Task: estimate the ML-DFT (r2SCAN) result for a-SiO2/(Ba,U)Ox/a-HfO2 (interlayer with Ba:U = 50:50 and 3.6×10¹⁴ cations cm⁻²) (remark: a learned potential made the glass; this method failed a lab check; the HfO2 is largely crystalline).
Answer: threshold shift -0.599 V

Q: What does ML-DFT (r2SCAN) give for Ce2MnO6 in Pnnm?
A: The electron effective mass is 20.2 m_e.

Task: estimate the ML-hybrid DFT (HSE06) result for La2CuRhO6 in R-3.
Answer: estimated band gap 0.78 eV

Q: What does ML-r²SCAN+rVV10 with HSE06 band edges give for an I41/amd ZrSiO4(100)/P-6c2 BaTiSi3O9(0001) stack?
A: The valence offset (film less substrate) is -1.10 eV.